Pt(001) on TiO2(001) (anatase structure) / ML-r²SCAN+rVV10 with HSE06 band edges / electron injection barrier 0.73 eV
Pd(001) on ScPO4(100) (zircon structure) / ML-r²SCAN+rVV10 with HSE06 band edges / electron injection barrier 2.61 eV
Au(001) bonded to LaAlO<sub>3</sub>(10−14) / ML-r²SCAN+rVV10 with HSE06 band edges / electron injection barrier 2.06 eV
Pt(001) bonded to KCl(110) / ML-r²SCAN+rVV10 with HSE06 band edges / electron injection barrier 3.17 eV
NiAl(110) on MgSiN2(100) (β-NaFeO2 structure) / ML-r²SCAN+rVV10 with HSE06 band edges / electron injection barrier 3.16 eV
Na(110) bonded to ZrSiO<sub>4</sub>(100) / ML-r²SCAN+rVV10 with HSE06 band edges / electron injection barrier 1.06 eV
Cu(001) on Si-ended La2SiO5(010) (X1 oxyorthosilicate structure) / ML-r²SCAN+rVV10 with HSE06 band edges / electron injection barrier 2.15 eV
Cu(001) bonded to LaGaO<sub>3</sub>(010) / ML-r²SCAN+rVV10 with HSE06 band edges / electron injection barrier 2.84 eV
RuAl(110) bonded to LiCl(110) / ML-r²SCAN+rVV10 with HSE06 band edges / electron injection barrier 3.60 eV
Ta(110) bonded to CaMoO<sub>4</sub>(001) / ML-r²SCAN+rVV10 with HSE06 band edges / electron injection barrier 0.58 eV
Cu(111) on Hf-ended SrHfO3(101) (orthorhombic perovskite structure) / ML-r²SCAN+rVV10 with HSE06 band edges / electron injection barrier 2.67 eV
Cd(0001) bonded to ZrO2-terminated BaZrO<sub>3</sub>(001) / ML-r²SCAN+rVV10 with HSE06 band edges / electron injection barrier 1.56 eV
Pt(111) bonded to PbO(001) / ML-r²SCAN+rVV10 with HSE06 band edges / electron injection barrier 0.94 eV
Sb(0001) bonded to MgTiO<sub>3</sub>(10−14) / ML-r²SCAN+rVV10 with HSE06 band edges / electron injection barrier 1.38 eV
Ru(0001) bonded to SrO(001) / ML-r²SCAN+rVV10 with HSE06 band edges / electron injection barrier 2.47 eV
Au(111) bonded to LaAlO<sub>3</sub>(10−14) / ML-r²SCAN+rVV10 with HSE06 band edges / electron injection barrier 2.15 eV
Ti(0001) bonded to Nb<sub>2</sub>O<sub>5</sub>(111) / ML-r²SCAN+rVV10 with HSE06 band edges / electron injection barrier 0.33 eV
TiN(001) bonded to CuAlO<sub>2</sub>(01−12) / ML-r²SCAN+rVV10 with HSE06 band edges / electron injection barrier 0.95 eV
Pt(001) bonded to Sb<sub>2</sub>O<sub>3</sub>(100) / ML-r²SCAN+rVV10 with HSE06 band edges / electron injection barrier 1.75 eV
Au(001) bonded to Bi<sub>2</sub>O<sub>3</sub>(−101) / ML-r²SCAN+rVV10 with HSE06 band edges / electron injection barrier 1.91 eV
Au(111) bonded to YTaO<sub>4</sub>(010) / ML-r²SCAN+rVV10 with HSE06 band edges / electron injection barrier 1.93 eV
Ta(110) on B2O3(01−11) (trigonal boria structure) / ML-r²SCAN+rVV10 with HSE06 band edges / electron injection barrier 3.28 eV
Ag(111) bonded to LiYF<sub>4</sub>(112) / ML-r²SCAN+rVV10 with HSE06 band edges / electron injection barrier 4.11 eV
TiAl(101) bonded to rutile-structured GeO<sub>2</sub>(100) / ML-r²SCAN+rVV10 with HSE06 band edges / electron injection barrier 0.04 eV